These calculated values have been blurred a little, so none is exact

Calculations on a missing gallium atom in wurtzite GaN with approximate HSE yield a transition level above valence band (-1/-2) of 1.81 eV.